Task: estimate the ML-r2SCAN+rVV10 with HSE06 band edges result for LaOF(101)/OsAs<sub>2</sub>(010).
Answer: valence band offset E<sub>v</sub>(LaOF) − E<sub>v</sub>(OsAs<sub>2</sub>) -2.12 eV

Task: estimate the ML-r2SCAN+rVV10 result for a-Si<sub>26.8</sub>B<sub>10.9</sub>O<sub>46.7</sub>N<sub>15.6</sub> (remark: a learned potential made the glass).
Answer: density ρ 2.27 g/cc